Estimates, from a fitted model

compound | ML-estimated energy gap [electronvolts]
La0.02Nd0.98Er3S6, 2.30
BaCuSbSe2.4S0.6, 1.50
Ag1 Pb1 Sb1 Se3, 0.76
Ag2 S3 Ti1 (C2/m), 1.10
CaSi0.59Hf0.41N2, 3.52
As2 Ba1 Sr2, 1.63
SmO2, 4.56
Cd0.9716Eu0.0284Te, 1.57
KTe6InSn2, 1.07
Al0.92B0.08Se, 2.52
Fe1 O6 Os1 Sr2, 1.14
InCuSe0.05S1.95 (I-42d), 1.45
BaFS3, 2.54
Na0.08Tl0.92SbO3, 3.14
Al0.36Ga0.64N, 4.17
B2Se3, 2.29
Br3 K1 Pd1, 1.85
Sc0.98V0.02CuO2, 3.77
BaLi2SiSe0.8S3.2, 3.86
Bi4 Mn1 O12 Y2 Zn1, 1.96
AgCd2InSe4, 1.14
Ba4 Ge1 Hg1 S11 Zr2, 2.15
Ag1 K1 S3 Sn1, 2.21
SiSbC3, 2.01